Estimated by a model fitted to DFT

## 4H-SiC, substitutional Cu on the C site as a nearest neighbour of O on the Si sublattice
ML-predicted HSE06 results
remark: shallow levels aren't counted
transition level for 0/-1 relative to the VBM: 1.52 eV